Machine-learning estimates, not calculations

Crystal	Space group	System	Theory	Remark	Result
wurtzite ZnO	-	Ag_Zn substitution paired with C in place of one Zn atom	ML-predicted HSE06	shallow levels aren't counted	transition level for +2/+1 relative to the VBM 0.43 eV
baddeleyite-type HfO2	-	In on the Hf sublattice adjacent to one As atom in place of a host O atom	ML-estimated HSE06	shallow levels aren't counted	ε(+4/+2) above the valence band maximum 1.95 eV
silicon	-	In_Si substitutional defect and Mn at a site normally held by Si on neighbouring sites	ML-HSE06	shallow levels aren't counted	E(0/-1) − E_VBM 1.03 eV
4H-SiC	-	Na at an interstitial site paired with C at an interstitial site at nearest-neighbour distance	estimated HSE06	shallow levels aren't counted	ε(+1/0) referenced to the valence band edge 1.76 eV
HfZrO4	Pc	complex of Ge substituting for Hf and a Sr atom occupying a Hf site, an ordered alloy	ML-estimated HSE06	shallow levels aren't counted	ε(-2/-4) above the valence band maximum 4.62 eV
alpha-quartz SiO2	P3221	nearest-neighbour configuration of the Li interstitial and C occupying one O site	surrogate HSE06	shallow levels aren't counted	+1/0 ionization level above the VBM 3.28 eV
rhombohedral LaAlO3	R-3c	Sn-on-Al substitution and Mo at a site normally held by Al side by side	surrogate HSE06	shallow levels aren't counted	+4/+3 level relative to the VBM 2.21 eV
wurtzite AlN	P63mc	Hf substituting for Al as a nearest neighbour of substitutional As on the N site	surrogate HSE06	shallow levels aren't counted	ε(0/-1) referenced to the valence band edge 5.12 eV